According to an ML model of a learned potential, amorphous As11Ge16Se73 has a specific mass of 4.01 g/cc.

At the ML model of a learned potential level, a-S-Sn-Te-Si-Ga (20 at.% Sn, 20 at.% Te, 18 at.% Si and 13 at.% Ga, balance S) shows a specific mass of 4.12 g/cc.

According to an ML model of a learned potential, amorphous Si86La14 oxynitride with 38% N has a specific mass of 3.27 g/cc.

According to an ML model of a learned potential, a-Se-Ge-Si (12 at.% Ge and 8 at.% Si, balance Se) has a specific mass of 3.75 g/cc.

At the ML model of a learned potential level, amorphous aluminum magnesium lanthanum silicon oxide (Al$_{0.41}$Mg$_{0.38}$La$_{0.14}$Si$_{0.07}$O$_{1.345}$) shows a specific mass of 3.54 g/cc.

According to an ML model of a learned potential, amorphous Si55S28Se17 has a specific mass of 2.59 g/cc.

According to an ML model of a learned potential, amorphous silicon aluminum lanthanum oxide (Si$_{0.59}$Al$_{0.3}$La$_{0.11}$O$_{1.795}$) has a specific mass of 2.84 g/cc.

At the ML model of a learned potential level, amorphous Si40Ti39Al21 oxide shows a specific mass of 2.91 g/cc.